Estimated by a model fitted to DFT

At the ML-predicted r²SCAN+rVV10 level, CuZn(110) on WSi2(101) (molybdenum disilicide structure) (remark: this method has passed no lab check, and failed one on pairs that react) shows a work of separation of 2.9 J/m2.
According to ML-predicted r²SCAN+rVV10, Pm-3m NdCd(110) on P21/c SrNb2O6(010) (remark: this method failed a lab check: work of separation) has a work of separation of 1.61 J/m2.
According to ML-predicted r²SCAN+rVV10, the cubic ScPt3(110)/tetragonal CuGaSe2(101) interface (remark: this method failed a lab check: work of separation) has a work of separation of 2.08 J/m2.
At the ML-predicted r²SCAN+rVV10 level, the tetragonal MoO2(100)/A15 Nb3Au(110) interface shows a work of separation of 3.66 J/m2.
According to ML-predicted r²SCAN+rVV10, the cubic MgPd(100)/NaCl-type NaI(100) interface (remark: this method failed a lab check: work of separation) has a work of separation of 0.85 J/m2.
According to ML-predicted r²SCAN+rVV10, the orthorhombic Y3Ge5(010)/cubic ScPt3(100) interface has a work of separation of 3.47 J/m2.
According to ML-predicted r²SCAN+rVV10, the hexagonal Hf(10-11)/cubic RbF(100) interface (remark: this method failed a lab check: work of separation) has a work of separation of 0.78 J/m2.
According to ML-predicted r²SCAN+rVV10, Ni(111) deposited on NaF(001) (remark: this method failed a lab check: a work of adhesion's change between two substrates) has a work of separation of 0.42 J/m2.
According to ML-predicted r²SCAN+rVV10, the B1 TbTe(100)/hexagonal Cd(0001) interface has a work of separation of 0.78 J/m2.
At the ML-predicted r²SCAN+rVV10 level, the cubic La(100)/B32 LiGa(110) interface shows a work of separation of 1.71 J/m2.
According to ML-predicted r²SCAN+rVV10, P63/mmc NiSb(10-11) on P-4m2 AlInAs2(100) [zincblende (110)] (remark: this method failed a lab check: work of separation) has a work of separation of 1.47 J/m2.
At the ML-predicted r²SCAN+rVV10 level, the orthorhombic PtSi(100)/orthorhombic MgB7(001) interface (remark: this method failed a lab check: work of separation) shows a work of separation of 3.46 J/m2.
According to ML-predicted r²SCAN+rVV10, the orthorhombic AuSn4(010)/orthorhombic Nb3B4(001) interface has a work of separation of 2.61 J/m2.
According to ML-predicted r²SCAN+rVV10, Pd(001) deposited on α-silicon nitride-type Si3N4(10−10) (remark: this method failed its lab check) has a work of separation of 2.64 J/m2.
At the ML-predicted r²SCAN+rVV10 level, the γ-Ni(100)/hexagonal WC(11-20) interface shows a work of separation of 4.78 J/m2.
At the ML-predicted r²SCAN+rVV10 level, the hexagonal Re(10-10)/tetragonal TiGa3(001) interface shows a work of separation of 4.44 J/m2.
At the ML-predicted r²SCAN+rVV10 level, the tetragonal FePt(100)/cubic Rb2Se(110) interface (remark: this method failed a lab check: work of separation) shows a work of separation of 0.99 J/m2.
According to ML-predicted r²SCAN+rVV10, the α-CaF2(110)/tetragonal BiOBr(001) interface has a work of separation of 0.22 J/m2.
According to ML-predicted r²SCAN+rVV10, the C49 HfGe2(010)/rhombohedral Sb(0001) interface has a work of separation of 1.11 J/m2.
At the ML-predicted r²SCAN+rVV10 level, P-3m1 Tm2O2S(0001) on F-43m AgI(110) shows a work of separation of 0.33 J/m2.
At the ML-predicted r²SCAN+rVV10 level, the cubic TiRu(110)/cubic TiW(100) [bcc (100)] interface shows a work of separation of 4.46 J/m2.
According to ML-predicted r²SCAN+rVV10, the tetragonal TiAl(110)/orthorhombic Pd3Te2(110) interface has a work of separation of 3.13 J/m2.
According to ML-predicted r²SCAN+rVV10, R-3 ZnSnF6(01-12) on Pnma SrCaGe(001) has a work of separation of 1.74 J/m2.
At the ML-predicted r²SCAN+rVV10 level, the rock-salt NbN(100)/cubic BAs(100) interface (remark: this method failed a lab check: work of separation) shows a work of separation of 1.91 J/m2.